ML-r²SCAN+rVV10 gives Pt<sub>2</sub>BiTe<sub>2</sub> (2L) (remark: this method failed a lab check) a reversible work of separation per unit interface area of 0.576 J/m2.
ML-HSE predicts that a Si<sub>B</sub> center in low-pressure Mg<sub>3</sub>BN<sub>3</sub> (remark: further charges may be stable) has a charge-state transition level (0/-) referenced to the VBM of 1.41 eV.
ML-r²SCAN+rVV10 with HSE06 band edges gives Te on S's site in Sb4Te3S3 (Pmc21) (in the growth that favours it most) (remark: further charges may be stable) a ΔH<sub>f</sub> (E<sub>F</sub> = E<sub>VBM</sub> + E<sub>g</sub>/2) of 0.03 eV.
ML-r²SCAN+rVV10 gives Te<sub>54</sub>Sb<sub>30</sub>S<sub>16</sub> glass (remark: a learned potential made the glass) a ΔE<sub>form</sub> of -0.02 eV/atom.